Output of a DFT surrogate for known or invented materials:

1. SrSi₆Sb₂S₃O₁₅ in C2/c: ML-r2SCAN energy separation between the two highest valence bands 0.001 eV
2. Rb2In2Sb2O in C2/m: ML-r2SCAN+rVV10 energy separation between the two highest valence bands 0.024 eV
3. Fr₂S₂ in Immm: ML-r2SCAN+rVV10 energy separation between the two highest valence bands 0.431 eV
4. Y₈Ca₃Sr₃O₁₈ in C2: ML-r2SCAN energy separation between the two highest valence bands 0.003 eV
5. Be₂HgSe₂S in Cmc2₁: ML-r2SCAN+rVV10 energy separation between the two highest valence bands 0.008 eV
6. S14H8AuAgN7 in C2/m: ML-r2SCAN+rVV10 energy separation between the two highest valence bands 0.210 eV
7. H₁₀O₈Se in P4̄2₁c: ML-r2SCAN energy separation between the two highest valence bands 0.000 eV
8. Mg₂ZnO₃ in Fdd2: ML-r2SCAN energy separation between the two highest valence bands 0.003 eV